compound	space group	method	vib. free energy (50 K) [meV atom⁻¹]
NbCuGe (niobium copper germanide)	P6̄2m	ML-r²SCAN	34
Cs₂SI₆	Fm3̄m	ML-r2SCAN+rVV10	12